Within ML-r2SCAN+U, paired Ca-on-Zn and Zn-on-Ca antisites in CaZn7O12 in Im-3 (charge: 0) is found to have an energy to exchange two nearby atoms of 1.39 eV. Within ML-HSE, a Mn substitutional on Nb (Mn_{Nb}) in SNAS (Sr3Al3NbSi2O14) (remark: further charges may be stable) is found to have a transition level above valence band (+1/0) of 0.37 eV. Within ML-r2SCAN+rVV10, amorphous As30Se70 (remark: a learned potential made the glass) is found to have a formation energy of 0.00 eV/atom. Within ML-r²SCAN, the (10-1) face of RbCrO3I in P21/c (from the bulk band edges) is found to have an ionization potential of 6.74 eV. Sm2O2S(0001) (P-3m1)/GaP(110) (F-43m), lattice match 3 was studied in ML-r2SCAN+rVV10 with HSE06 band edges (remark: 4f levels left out), where its valence offset (film less substrate) equals -1.47 eV. Within ML-r2SCAN with HSE06 band edges, a S antisite on the Mo site (S_{Mo}) in Li2Mo3S4 in P21 (remark: further charges may be stable) is found to have a transition level above valence band (0/-1) of 1.12 eV. Within ML-r²SCAN, HfGe2 on top of Si(111), with segregated Pd is found to have an interface energy of 0.43 J/m². Cr2SnTe2SeO12 in P4/mmm was studied in ML-r²SCAN, where its mean electron mass equals 0.67 electron masses. Within ML-r2SCAN+rVV10 with HSE06 band edges, Si(111) (Fd-3m)/La2Si2O7(011) (P21/c) is found to have a valence offset (film less substrate) of 2.47 eV. Within ML-r2SCAN+rVV10, the (100) face of MnZnSn4Se7 in Pm-3m is found to have a surface energy of 0.29 J/m². Within ML-r²SCAN, Os3Ir on amorphous SiO2 (remark: a learned potential made the glass) is found to have a unrelaxed work of separation of 0.79 J/m². Cr vacancy migration in CrAsO3 in Pnma (ion charge: 1, path: the easiest) was studied in ML-r2SCAN+U on a learned potential's paths, where its migration barrier equals 3.02 eV. Within ML-HSE06 + SOC, the In0.875Ga0.125As/GaAs heterojunction, strained to GaSb (001) (remark: this method failed a lab check) is found to have a hole barrier from the first layer into the second of -0.28 eV. Within ML-HSE06 + SOC, the AlSb/Zn0.5Cd0.5Se0.25Te0.75 heterojunction, strained to GaSb (001) (remark: this method failed a lab check) is found to have an electron barrier from the first layer into the second of -0.57 eV. Within ML-r2SCAN+rVV10, the (001) face of GaGe2SbTe6 in P1 is found to have an ionization potential of 5.17 eV. Tl2PbZrS4 in C2/c was studied in ML-r2SCAN+rVV10, where its hole mass equals 0.38 m_e.